Values estimated by a neural network for possibly hypothetical materials:

[ML-r²SCAN+rVV10 with HSE06 band edges] film of K2SO4(100) on Ca2SnO4(010): valence-band edge of K2SO4 above that of Ca2SnO4 = -1.23 eV
[ML-r²SCAN+rVV10 with HSE06 band edges] film of BeS(110) on HfS3(001): valence-band edge of BeS above that of HfS3 = -0.36 eV